| compound | theory | remark | conduction-band offset (second layer minus the first layer) [eV] |
|---|---|---|---|
| GaAs–Cd0.1875Mg0.8125S heterointerface, pseudomorphic on GaAs(001) | ML-HSE06+SOC | this method failed a lab check | 0.3 |
| ZnTe–MgS0.9375Se0.0625 heterointerface, pseudomorphic on CdSe0.5Te0.5(001) | ML-HSE06+SOC | this method failed a lab check | -0.1 |
| In0.125Ga0.875As–Al0.1875Ga0.8125As0.8125P0.1875 heterointerface, pseudomorphic on InP(110) | ML-HSE06+SOC | this method failed a lab check | 0.3 |
| CdS–MgS0.875Te0.125 heterointerface, pseudomorphic on ZnSe(001) | ML-HSE06+SOC | this method failed a lab check | 1.4 |
| In0.0625Al0.9375N–GaN heterointerface, pseudomorphic on Al0.3125Ga0.6875N(0001) | ML-HSE06+SOC | this method failed a lab check | -1.0 |
| In0.6875Al0.3125As–In0.25Al0.75As0.8125Sb0.1875 heterointerface, pseudomorphic on InP(001) | ML-HSE06+SOC | this method failed a lab check | 0.6 |
| GaAs0.6875Sb0.3125–Al0.75Ga0.25As0.5625P0.4375 heterointerface, pseudomorphic on InP(110) | ML-HSE06+SOC | this method failed a lab check | 0.3 |
| Al0.3125Ga0.6875N–In0.125Al0.5Ga0.375N heterointerface, pseudomorphic on GaN(10−10) | ML-HSE06+SOC | this method failed a lab check | -0.2 |
| ZnSe–In0.1875Al0.8125As0.4375P0.5625 heterointerface, pseudomorphic on MgSe(110) | ML-HSE06+SOC | this method failed a lab check | 0.3 |
| Zn0.8125Cd0.1875S0.25Se0.75–In0.25Al0.75As0.875Sb0.125 heterointerface, pseudomorphic on InP(001) | ML-HSE06+SOC | this method failed a lab check | 0.5 |
| GaAs0.0625Sb0.9375/In0.875Ga0.125As on InP(001) | ML-HSE06+SOC | this method failed a lab check | -1.0 |
| Hg0.0625Cd0.9375S–In0.0625Al0.875Ga0.0625As heterointerface, pseudomorphic on InP(110) | ML-HSE06+SOC | this method failed a lab check | 0.9 |
| In0.125Al0.6875Ga0.1875As–Zn0.0625Cd0.5625Mg0.375Se heterointerface, pseudomorphic on In0.125Al0.875As(001) | ML-HSE06+SOC | this method failed a lab check | -0.7 |
| Zn0.0625Mg0.9375S–Hg0.5625Zn0.125Mg0.3125S0.875Se0.125 heterointerface, pseudomorphic on Ge(110) | ML-HSE06+SOC | this method failed a lab check | -1.6 |
| AlAs–CdSe0.8125Te0.1875 heterointerface, pseudomorphic on GaSb(001) | ML-HSE06+SOC | this method failed a lab check | -0.6 |
| GaAs0.0625Sb0.9375/GaSb on InP(001) | ML-HSE06+SOC | this method failed a lab check | 0.1 |